Estimates, from a fitted model

# ML-estimated electron affinity [electronvolts]
Ba2B2SnSe8Cu2 | 3.17
CrCd2Te2PS4 | 4.27
SiCoCNH3Cl3 | 3.81
Ga4O11 (space group Cc) | 4.06
BaCu2GeTe4 | 4.12
YAl2N3 | 1.34
Zn0.86Sn1.14N2 | 4.63
SmGe6N9 (space group Cmcm) | 3.27
CsK3Cl4 | 0.36
Li0.98K0.02F | -2.23
Zn2S | 3.66
Ca12Zr2Ga6Te9S16 | 3.69
K2Y2Bi2S9 | 3.14
CsAg | 1.68
CS | 2.84
Ag1.335Cu0.445Se (space group Fm-3m) | 4.16